Machine-learning estimates, not calculations

Q: What does ML-estimated HSE06 give for the Be_Zr-Sr_Hf complex in Hf0.5Zr0.5O2 in hafnia's polar orthorhombic form, with Hf and Zr in alternate (001) planes?
A: The binding energy of the -2 complex is 1.63 eV.

Q: What does estimated HSE06 give for Fe on Al's site next to In on Al's site in sapphire (Al2O3) (remark: shallow levels aren't counted)?
A: The position of the +2/+1 level above the VBM is 0.5 eV.